Machine-learning estimates, not calculations

Q: What does ML-predicted r2SCAN+rVV10 give for ZrS(001)/cubic GeTe(100) (remark: this method failed a lab check: work of separation)?
A: The work per unit area to separate the interface into two free surfaces is 0.76 J/m2.

Task: estimate the ML-predicted r2SCAN+rVV10 result for ThCl<sub>4</sub>(101)/RuGe(110).
Answer: work per unit area to separate the interface into two free surfaces 0.33 J/m2

Task: estimate the ML-predicted r2SCAN+rVV10 result for ScTe(10-11)/YB<sub>2</sub>(10-10).
Answer: work per unit area to separate the interface into two free surfaces 3.27 J/m2

Task: estimate the ML-predicted r2SCAN+rVV10 result for Sr(001) bonded to rock salt-structured KBr(001) (remark: this method failed a lab check: a work of adhesion's change between two substrates).
Answer: reversible work per unit area to separate the interface into two free surfaces 0.29 J/m2

Task: estimate the ML-predicted r2SCAN+rVV10 result for TlF<sub>3</sub>(010)/Sm<sub>2</sub>O<sub>2</sub>S(01-11).
Answer: work per unit area to separate the interface into two free surfaces 1.81 J/m2

Q: What does ML-predicted r2SCAN+rVV10 give for PtSb(10-10)/NbSb<sub>2</sub>(001)?
A: The work per unit area to separate the interface into two free surfaces is 1.81 J/m2.

Q: What does ML-predicted r2SCAN+rVV10 give for MgAl<sub>2</sub>C<sub>2</sub>(10-11)/BaMg<sub>2</sub>P<sub>2</sub>(10-11)?
A: The work per unit area to separate the interface into two free surfaces is 0.86 J/m2.

Q: What does ML-predicted r2SCAN+rVV10 give for Sr(0001)/YbPd(111)?
A: The work per unit area to separate the interface into two free surfaces is 2.01 J/m2.

Q: What does ML-predicted r2SCAN+rVV10 give for LaPt<sub>2</sub>(111)/AuSn<sub>4</sub>(010)?
A: The work per unit area to separate the interface into two free surfaces is 2.26 J/m2.

Task: estimate the ML-predicted r2SCAN+rVV10 result for I4/mmm XeF2(101) on P4/nmm BiOBr(001).
Answer: work per unit area to separate the interface into two free surfaces 0.19 J/m2

Q: What does ML-predicted r2SCAN+rVV10 give for Tc(10-11)/ZnSnF<sub>6</sub>(01-12) (remark: this method failed a lab check: work of separation)?
A: The work per unit area to separate the interface into two free surfaces is 0.85 J/m2.

Task: estimate the ML-predicted r2SCAN+rVV10 result for I41md NbP(101) on Pmmn CuTe(001).
Answer: work per unit area to separate the interface into two free surfaces 0.8 J/m2

Q: What does ML-predicted r2SCAN+rVV10 give for I41/amd TiO2(112) on P4/nmm BiOBr(001)?
A: The work per unit area to separate the interface into two free surfaces is 0.32 J/m2.

Q: What does ML-predicted r2SCAN+rVV10 give for P4132 Nb3Al2C(110) on P63/mmc Re(10-11)?
A: The work per unit area to separate the interface into two free surfaces is 4.79 J/m2.

Task: estimate the ML-predicted r2SCAN+rVV10 result for CrB(010)/HfIr<sub>3</sub>(111).
Answer: work per unit area to separate the interface into two free surfaces 5.11 J/m2

Q: What does ML-predicted r2SCAN+rVV10 give for ScB<sub>2</sub>(10-11)/OsSb<sub>2</sub>(110) (remark: this method failed a lab check: work of separation)?
A: The work per unit area to separate the interface into two free surfaces is 2.28 J/m2.

Q: What does ML-predicted r2SCAN+rVV10 give for HfIr<sub>3</sub>(111)/V<sub>3</sub>Ge(111)?
A: The work per unit area to separate the interface into two free surfaces is 5.01 J/m2.

Q: What does ML-predicted r2SCAN+rVV10 give for P6222 NbSi2(10-10) on Im-3m Fe(110)?
A: The work per unit area to separate the interface into two free surfaces is 4 J/m2.

Task: estimate the ML-predicted r2SCAN+rVV10 result for PdGa(111)/CuAl(001).
Answer: work per unit area to separate the interface into two free surfaces 3.04 J/m2

Task: estimate the ML-predicted r2SCAN+rVV10 result for P213 PtAl(100) on P-31m CdAs2O6(10-10) (remark: this method failed a lab check: work of separation).
Answer: work per unit area to separate the interface into two free surfaces 2.64 J/m2

Task: estimate the ML-predicted r2SCAN+rVV10 result for SmRh(100)/SrZn<sub>2</sub>P<sub>2</sub>(0001) (remark: this method failed a lab check: work of separation).
Answer: work per unit area to separate the interface into two free surfaces 2.57 J/m2

Q: What does ML-predicted r2SCAN+rVV10 give for I4/mcm Nb5Ge3(110) on F-43m CdSe(110) (remark: this method failed a lab check: work of separation)?
A: The work per unit area to separate the interface into two free surfaces is 1.99 J/m2.

Task: estimate the ML-predicted r2SCAN+rVV10 result for MgCu<sub>2</sub>(100)/TiW(110) [bcc (110)].
Answer: work per unit area to separate the interface into two free surfaces 3.26 J/m2

Q: What does ML-predicted r2SCAN+rVV10 give for Cmcm TaB(001) on P42/nmc HgI2(001) (remark: this method failed a lab check: work of separation)?
A: The work per unit area to separate the interface into two free surfaces is 1.49 J/m2.